Machine-learning estimates, not calculations

| crystal | method | remark | W$_{sep}$ [J m⁻²] |
|---|---|---|---|
| film of Ru(0001) on CeO$_{2}$(111) | surrogate r²SCAN+rVV10 | this method failed a lab check: a work of adhesion's change between two substrates | 1.76 |
| P63/mmc Co(0001) on P63/mmc Zr(0001) | surrogate r²SCAN+rVV10 | - | 4.44 |
| RbBr(110)/SiC$_{2}$N$_{4}$(110) stack | surrogate r²SCAN+rVV10 | - | 0.26 |
| TiAl(101)/SrMg$_{2}$N$_{2}$(0001) stack | surrogate r²SCAN+rVV10 | this method failed a lab check: work of separation | 1.8 |
| I4/mmm BaO2(001) on Fm-3m SrSe(100) | surrogate r²SCAN+rVV10 | - | 0.45 |
| HoRh(110)/W$_{2}$C(010) stack | surrogate r²SCAN+rVV10 | - | 3.88 |
| Pm-3m HoTl(110) on P-4m2 AlInAs2(100) [zincblende (110)] | surrogate r²SCAN+rVV10 | this method failed a lab check: work of separation | 1.55 |
| InTe(110)/zinc-blende BN(110) stack | surrogate r²SCAN+rVV10 | this method failed a lab check: work of separation | 0.38 |
| ThNi$_{2}$(10$\bar{1}$0)/SrCuAs(11$\bar{2}$0) stack | surrogate r²SCAN+rVV10 | this method failed a lab check: work of separation | 2.46 |
| Ge$_{4}$As$_{2}$Te$_{7}$(0001)/NaBr(110) stack | surrogate r²SCAN+rVV10 | - | 0.21 |
| Pm-3m LaZn(110) on Fd-3m NdMg2(111) | surrogate r²SCAN+rVV10 | - | 1.77 |
| ZnSe$_{2}$(110)/KYS$_{2}$(10$\bar{1}$4) stack | surrogate r²SCAN+rVV10 | - | 0.51 |